Surrogate-model predictions

With surrogate r2SCAN+rVV10, we obtain for a CuPd (110) coating on Na2O (111) (remark: this method failed a lab check: a work of adhesion's change between two substrates) a work of separation of 0.7 J/m².

With surrogate r2SCAN+rVV10, we obtain for a trigonal CaMg2As2 (10-11)/hexagonal BaAgP (0001) junction a work of separation of 0.7 J/m².

Calculations on Pnma PtSi(101) on Fm-3m Pt(111) with surrogate r2SCAN+rVV10 yield a work of separation of 3.6 J/m².

Calculations on P-3m1 Ti2O(0001) on Pm-3m CuAu3(111) with surrogate r2SCAN+rVV10 yield a work of separation of 4.4 J/m².

With surrogate r2SCAN+rVV10, we obtain for a fcc Pt (100)/hexagonal TaSi2 (10-10) junction a work of separation of 5.2 J/m².

Calculations on Ca(111) on Si-ended CoSi(111) (FeSi structure) with surrogate r2SCAN+rVV10 (remark: this method has passed no lab check, and failed one on pairs that react) yield a work of separation of 2.6 J/m².

Calculations on P63cm YInO3(10-10) on R-3m CuCrO2(1-102) with surrogate r2SCAN+rVV10 yield a work of separation of 1.4 J/m².

With surrogate r2SCAN+rVV10, we obtain for Pm-3m SrMg(100) on P63/mmc PtSn(10-11) a work of separation of 2.8 J/m².